Surrogate-model predictions for possibly hypothetical materials (not first-principles results)

## amorphous In14Sb10Se76
ML-r2SCAN+rVV10 results
remark: a learned potential made the glass
density: 4.98 g/cc

## non-crystalline Fe73B18Co9
ML-r2SCAN results
remark: a learned potential made the glass
density: 7.49 g/cc

## amorphous Si96B4 oxynitride with 23% N
ML-r2SCAN+rVV10 results
remark: a learned potential made the glass
density: 2.41 g/cc

## Y2O3-La2O3 glass (molar ratio 71:29)
ML-r2SCAN+rVV10 results
remark: a learned potential made the glass
density: 5.41 g/cc

## amorphous Hf71Nb21Sc8 oxide
ML-r2SCAN+rVV10 results
remark: a learned potential made the glass
density: 8.00 g/cc

## Te62S28Ge10 glass
ML-r2SCAN+rVV10 results
remark: a learned potential made the glass
density: 4.81 g/cc

## amorphous B54Al21Mo16Ti9 oxide
ML-r2SCAN+rVV10 results
remark: a learned potential made the glass
density: 2.93 g/cc

## In2O3–HfO2 glass (36.1 mol% In2O3, 63.9 mol% HfO2)
ML-r2SCAN+rVV10 results
remark: a learned potential made the glass
density: 8.13 g/cc

## amorphous S60La21Si19 oxide
ML-r2SCAN+rVV10 results
remark: a learned potential made the glass
density: 3.43 g/cc

## ZnO-Ga2O3-In2O3 glass (molar ratio 68.4:25.7:5.9)
ML-r2SCAN+rVV10 results
remark: a learned potential made the glass
density: 5.52 g/cc

## amorphous La67Ti24Nb9 oxide
ML-r2SCAN+rVV10 results
remark: a learned potential made the glass
density: 5.71 g/cc

## Ge60Se29Ga11 glass
ML-r2SCAN+rVV10 results
remark: a learned potential made the glass
density: 5.03 g/cc

## Te51In25Se24 glass
ML-r2SCAN+rVV10 results
remark: a learned potential made the glass
density: 5.64 g/cc

## Sc2O3-Ga2O3 glass (molar ratio 56:44)
ML-r2SCAN+rVV10 results
remark: a learned potential made the glass
density: 4.43 g/cc

## Al2O3–Y2O3–CaO glass (60.6 mol% Al2O3, 31.7 mol% Y2O3, 7.7 mol% CaO)
ML-r2SCAN+rVV10 results
remark: a learned potential made the glass
density: 3.87 g/cc

## ZrO2–Ga2O3–In2O3 glass (78 mol% ZrO2, 14 mol% Ga2O3, 7.9 mol% In2O3)
ML-r2SCAN+rVV10 results
remark: a learned potential made the glass
density: 5.58 g/cc